Estimates, from a fitted model

For each compound: ML-estimated formation enthalpy per atom [eV/atom]; ML-estimated volume per atom [Å³]; ML-estimated hardness [GPa]; ML-estimated room-temperature thermal conductivity [W/(m K)]; ML-estimated Debye temperature Θ_D [K]
Tl2Te3Se4 [Fddd], -0.15 29.5 0.62 0.498 139
Ta$_{2}$Ba$_{9}$P$_{6}$O$_{29}$, -3.2 15.49 4.8 1.81 343
K2HfCl6, -2.3 27.8 0.77 1.06 179
FeCuW2, 0.11 13.73 7.8 26.3 351
terbium(III) telluride, -1.6 30.9 2.1 1.06 203
Os$_{3}$Yb$_{3}$ClO$_{14}$, -2.1 13.83 6.5 3.25 298
Ge$_{4}$Pt [Aea2], -0.22 17.77 4.6 13.1 307
LaAl$_{0.18}$Ni$_{4.82}$ [P6/mmm], -0.28 14.39 5.3 30.0 371
NaH$_{2}$IO, -1.2 18.87 0.69 1.17 191
Rb$_{2}$LuNaCl$_{6}$, -2.4 29.1 0.63 0.99 197
Ta3.2Pt0.8, -0.35 17.36 8 14.9 280
Pt2SnGa, -0.60 17.81 4.7 28.5 232
lead tellurate, -1.2 14.20 3.3 2.03 274
ScLu, -0.12 27.0 0.9 14.2 222
silver hydrogen fluoride, -1.4 12.54 0.79 1.06 167
CsRbCaI4, -1.8 49.0 0.40 0.57 107